Every entry in this file is a machine-learned estimate of what the listed functional would return, not a calculated or measured result. Some random noise has been added.

The relaxed interfacial work of separation that ML-predicted r²SCAN+rVV10 assigns to the Tl (0001)/SnO2-terminated BaSnO3 (001) (cubic perovskite type) stack with 2.9e14 F atoms per square centimetre between the layers (remark: this method failed a lab check: a work of adhesion's change between two substrates) is 1.22 J/m^2.
As for a layer of Co (0001) on a substrate of Li3PO4 (110) (lithiophosphate type) with 2.6e14 B atoms per square centimetre sandwiched between them (remark: not checked against measurements), the film-substrate work of separation (including relaxation, with the impurity remaining on the surface where it is more stable) with ML-predicted DFT-r2SCAN comes out at about 0.8 J/m^2.
Our ML-predicted DFT-HSE06 estimate of the trap binding energy (last interstitial only, all species neutral, positive if trapped) for a complex of one vacancy and one In on adjoining lattice sites in diamond-cubic Ge (Fd-3m) with an extra Ti atom between lattice sites attached is 2.5 eV.
We report the ML-predicted DFT-r2SCAN segregation energy (energy change on moving the dopant from inside the semiconductor to its most stable interface site) for the B-on-Si substitution at the Si (100) face beneath a layer of Pt3Pb (remark: an idealized interface) as -0.25 eV.
When a vacancy of Si next to interstitial Ru in diamond cubic Si (Fd-3m) is treated with ML-predicted DFT-HSE06, the binding energy (neutral defects, isolated defects minus complex) is 4.0 eV.
Going by ML-predicted DFT-HSE06, the E_bind (> 0 is attractive) for neutral defects for C on Ge's site next to Zr on Ge's site in zinc-blende SiGe (F-43m, an ordered alloy) should be 0.63 eV.
Checked the ML-predicted DFT-HSE06 binding energy (positive if they attract) (between neutral defects) for W_Al-Ti_Al in wurtzite AlN (P63mc) and got about 0.3 eV.
In the case of the Sn (100)/LiF (001) (rock salt type) stack with a sheet density of 7.0e14 H atoms per cm² between the layers (remark: not checked against measurements), the relaxed work of adhesion from ML-predicted DFT-r2SCAN is about 0.0 J/m^2.
For a single P atom replacing Si at the interface of Si (100) with an overlayer of BaSi6 (remark: an idealized interface), the ML-predicted DFT-r2SCAN dopant segregation energy is -1.0 eV.
Applied to Hf at a site normally held by Mo as a nearest neighbour of the Ta_Mo substitutional defect in 1L-MoS2, ML-predicted DFT-HSE06 gives the binding energy (energy released when two neutral defects form a neutral pair) as 0.8 eV.
ML-predicted DFT-HSE06 pair binding energy (energy cost of separating the pair) for neutral defects for the vanadium interstitial complexed with the N interstitial in Ge: 2.77 eV.
In this work, the complex binding energy for neutral pair from neutral constituents (positive if bound) for the Na-vacancy pair (Na_W–V_W) in tungstenite (tungsten(IV) sulfide) (P63/mmc) at the ML-predicted DFT-HSE06 level is 0.6 eV.
